Estimated by a model fitted to DFT

crystal & functional & remark & ideal work of separation (W$_{sep}$) [J/m²] \\
\hline
Mo$_2$C (101)/TlBiS$_2$ (0001) interface & surrogate r2SCAN+rVV10 & this method failed a lab check: work of separation & 1.27 \\
Fm-3m Al(111) on Pmmn CrSBr(001) & surrogate r2SCAN+rVV10 & this method failed a lab check: work of separation & 0.24 \\